compound & symmetry & system & functional & result \\
\hline
rhombohedral Al1 Be2 Na1 S4 & R-3m & - & ML-r2SCAN, without spin-orbit coupling, over all directions & electron band mass 0.5 m_0 \\
SrGeO3 & P21 & (010) surface & ML-RPBE & H adsorption energy (RPBE) 0.9 eV \\
La3Gd3ScBe2GaO14 & P1 & - & ML-r2SCAN meta-GGA & estimated band gap 4.3 eV \\
Rb3Lu(BO3)2 & P-3m1 & (01-12) surface & ML-r2SCAN meta-GGA & surface energy 0.5 J/m^2 \\